# Learned estimates of DFT results for possibly hypothetical materials (not calculations)

ML-r2SCAN+rVV10 run on tetragonal BaCaSc4As4O2 (P4/mmm, #123) finished: lowest plasmon excitation energy = 10.2 eV
ML-r²SCAN run on monoclinic Ti6GaY (C2/m, #12) finished: lowest plasmon excitation energy = 15.7 eV